Surrogate-model predictions for real and hypothetical materials (not simulated directly)

Formula & Theory & Remark & Formation energy [eV per atom] \\
\hline
a-As5Te76Se19 & ML-r²SCAN+rVV10 & a learned potential made the glass & 0.1 \\
amorphous Ir84Ge11Si5 & ML-r²SCAN & a learned potential made the glass & 0.1 \\
amorphous 61.9La2O3-30.5HfO2-7.6Al2O3 (mol%) & ML-r²SCAN+rVV10 & a learned potential made the glass & -3.7 \\
amorphous Co59Fe22Mo8Nb11 & ML-r²SCAN & a learned potential made the glass & 0.1 \\
a-Al25Sr12Te56As7 & ML-r²SCAN+rVV10 & a learned potential made the glass & -0.6 \\
amorphous 63.9In2O3-36.1HfO2 (mol%) & ML-r²SCAN+rVV10 & a learned potential made the glass & -2.3 \\
amorphous 69Ta2O5-31Na2O (mol%) & ML-r²SCAN+rVV10 & a learned potential made the glass & -2.9 \\
amorphous 47.1La2O3-39.7HfO2-13.2SiO2 (mol%) & ML-r²SCAN+rVV10 & a learned potential made the glass & -3.7 \\
a-Ge37Te40Se23 & ML-r²SCAN+rVV10 & a learned potential made the glass & 0.0 \\
amorphous Al91La9 oxynitride with 50% N & ML-r²SCAN+rVV10 & a learned potential made the glass & -2.3 \\
a-Ge38C44H18 (1.914 g/cc) & ML-r²SCAN+rVV10 & a learned potential made the glass & 0.4 \\
amorphous B69Ge31 oxide & ML-r²SCAN+rVV10 & a learned potential made the glass & -2.3 \\
amorphous 72SiO2-22Lu2O3-6.1TiO2 (mol%) & ML-r²SCAN+rVV10 & a learned potential made the glass & -3.2 \\
amorphous Ta79Ge21 oxide & ML-r²SCAN+rVV10 & a learned potential made the glass & -2.8 \\
amorphous 65In2O3-35P2O5 (mol%) & ML-r²SCAN+rVV10 & a learned potential made the glass & -2.1 \\
amorphous Ni81Zr7Y12 & ML-r²SCAN & a learned potential made the glass & -0.2 \\
amorphous 69.3GeO2-21.6Lu2O3-9.2Ga2O3 (mol%) & ML-r²SCAN+rVV10 & a learned potential made the glass & -2.4 \\
amorphous Si51Al31Ge10Co8 oxide & ML-r²SCAN+rVV10 & a learned potential made the glass & -2.8 \\
amorphous Co51Si49 oxide & ML-r²SCAN+rVV10 & a learned potential made the glass & -2.5 \\
amorphous 74.2ZrO2-15.1La2O3-10.7B2O3 (mol%) & ML-r²SCAN+rVV10 & a learned potential made the glass & -3.6 \\
amorphous Te80Si20 oxide & ML-r²SCAN+rVV10 & a learned potential made the glass & -1.4 \\
amorphous 70ZnO-18SiO2-12WO3 (mol%) & ML-r²SCAN+rVV10 & a learned potential made the glass & -2.0 \\
a-Hf0.73Zr0.27O1.357N0.429 & ML-r²SCAN+rVV10 & a learned potential made the glass & -3.2 \\
a-Si60C20N11H9 (2.580 g/cc) & ML-r²SCAN+rVV10 & a learned potential made the glass & 0.0 \\